OsGeSeS2 (space group C2/m, No. 12), (100)-oriented surface, from the bulk band edges by ML-HSE06 → ionization potential (IP) 5.55 eV
NaCuZrSe2S (space group Cmcm, No. 63), (001)-oriented surface, from the bulk band edges by ML-r2SCAN → ionization potential (IP) 4.84 eV
K2NaGaAs2 (space group Ibam), (011) surface, from the bulk band edges by ML-r2SCAN → ionization potential (IP) 3.60 eV
Ba3AlAs3 (space group Cmce, No. 64), (110)-oriented surface, from the bulk band edges by ML-r²SCAN+rVV10 → ionization potential (IP) 2.94 eV